Al0.5625Ga0.4375P/Al0.625Ga0.375As on GaAs(110) | ML-HSE06 + spin-orbit coupling (remark: this method failed a lab check) | conduction band offset of Al0.625Ga0.375As with respect to Al0.5625Ga0.4375P 0.30 eV
Si0.75Ge0.25/Al0.375Ga0.625As0.5P0.5, pseudomorphic on Si0.75Ge0.25(001) | ML-HSE06 + spin-orbit coupling (remark: this method failed a lab check) | conduction band offset of Al0.375Ga0.625As0.5P0.5 with respect to Si0.75Ge0.25 0.33 eV
Zn0.5Cd0.5Se0.9375Te0.0625/In0.5Ga0.5P on In0.75Ga0.25As(110) | ML-HSE06 + spin-orbit coupling (remark: this method failed a lab check) | conduction band offset of In0.5Ga0.5P with respect to Zn0.5Cd0.5Se0.9375Te0.0625 -0.03 eV
In0.1875Al0.8125As/Hg0.25Zn0.75Te on InP(001) | ML-HSE06 + spin-orbit coupling (remark: this method failed a lab check) | conduction band offset of Hg0.25Zn0.75Te with respect to In0.1875Al0.8125As 0.13 eV
InP0.625Sb0.375/In0.1875Al0.8125Sb on In0.5Ga0.5Sb(001) | ML-HSE06 + spin-orbit coupling (remark: this method failed a lab check) | conduction band offset of In0.1875Al0.8125Sb with respect to InP0.625Sb0.375 1.10 eV
Si0.09375Ge0.90625/AlAs, pseudomorphic on InP(001) | ML-HSE06 + spin-orbit coupling (remark: this method failed a lab check) | conduction band offset of AlAs with respect to Si0.09375Ge0.90625 0.30 eV
GaAs0.125P0.875/In0.5Ga0.5P, pseudomorphic on GaAs(001) | ML-HSE06 + spin-orbit coupling (remark: this method failed a lab check) | conduction band offset of In0.5Ga0.5P with respect to GaAs0.125P0.875 0.10 eV
Si0.09375Ge0.90625/Zn0.875Mg0.125Se, pseudomorphic on InP(001) | ML-HSE06 + spin-orbit coupling (remark: this method failed a lab check) | conduction band offset of Zn0.875Mg0.125Se with respect to Si0.09375Ge0.90625 0.36 eV